Machine-learning estimates, not calculations

ML-r²SCAN+rVV10 gives ThNi2(0001) on top of fcc Co(111) a work of separation W_sep of 3.9 J/m^2.

ML-r²SCAN+rVV10 predicts that Au2O3(100) on top of PbS(111) has a work of separation W_sep of 1.2 J/m^2.

ML-r²SCAN+rVV10 predicts that AlB2-type YSi2(10-11) on top of cubic PbTiO3(110) (remark: this method failed a lab check: work of separation) has a work of separation W_sep of 1.7 J/m^2.

ML-r²SCAN+rVV10 gives Ni(111) on top of cubic GaN(111)B (remark: this method failed a lab check: work of separation) a work of separation W_sep of 3 J/m^2.